Machine-learning estimates, not calculations

{"compound": "polar orthorhombic HfO2", "system": "first-neighbour pair formed by one Ca atom in place of a host Hf atom and Y at a site normally held by Hf", "method": "estimated HSE06", "remark": "shallow levels aren't counted", "energy of the +1/0 transition above the valence band top [eV]": 0.6}
{"compound": "monoclinic ZrO2", "system": "P_O-H_i pair", "method": "estimated HSE06", "remark": "shallow levels aren't counted", "(+2/0) level measured from the valence band maximum [eV]": 2.38}
{"compound": "α-Al2O3", "system": "Mo substituting for Al immediately neighbouring P substituting for O", "method": "ML-predicted HSE06", "remark": "shallow levels aren't counted", "(+4/+3) level measured from the valence band maximum [eV]": 1.22}
{"compound": "wurtzite GaN", "space_group": "P63mc", "system": "interstitial N atom and an empty Ga lattice site on neighbouring sites", "method": "surrogate HSE06", "remark": "shallow levels aren't counted", "transition level above valence band (-1/-2) [eV]": 2.63}